Neural-network predictions for materials that may not exist (not calculations)

Calculations on V_{S}× in Sr₂MgZrS₅ (Cmc2₁, #36) (at the S-rich extreme) with ML-HSE06 yield a formation enthalpy of 3.4 eV.

With ML-r2SCAN+rVV10, we obtain for Pr₆H₄Br₃N₃Cl₂ (P1̄, #2) an effective mass of electrons of 2.0 m_0.

Calculations on the (0001) surface of K₄La₃CeS₈ (R3̄m, #166) with ML-r2SCAN+rVV10 yield an IP of 1.4 eV.

Calculations on 1L α-In₂Se₃ (tetrahedral In down) supported on Ag (110) with ML-r2SCAN+rVV10 yield a work of adhesion W_adh for rigid separation of 0.6 J/m^2.